Properties predicted by machine learning

With ML-r2SCAN, we obtain for amorphous W0.7Cu0.3 alloy (remark: a learned potential made the glass; the modulus is about 15% above a fully relaxed glass's) an elastic modulus of 187 GPa.